# A fitted model's guesses for materials that may not exist

compound & symmetry & functional & result \\
\hline
KLaSi & Cmcm & ML-r2SCAN & cohesive energy 3.5 eV/atom \\
LuCuS2 & P-4, No. 81 & ML-r2SCAN & ω_max 350 cm^-1 \\